Surrogate-model predictions

According to ML-predicted HSE06, interstitial Hf and an extra Be atom between lattice sites on neighbouring sites in polar orthorhombic HfO2 has a binding energy (positive if they attract) (Be_i(0) + Hf_i(+2) → Be_i–Hf_i(+2)) of 0.85 eV.